Estimated by a model fitted to DFT

{"compound": "tetragonal MnGa(001)/cubic SrHg(111)", "method": "ML-estimated r2SCAN+rVV10", "ideal work of separation (W_sep) [J/m²]": 1.97}